ML estimates for materials that may not exist.

VHf₃C₃N (I4₁32, no. 214) by ML-DFT-r2SCAN => absorption of a small sphere in water (400 to 700 nm) 15.3 μm²/μm³
Pd₂Cu₂CoZn₄Zr (Pmmn, no. 59) by ML-DFT-r2SCAN => absorption of a small sphere in water (400 to 700 nm) 16.5 μm²/μm³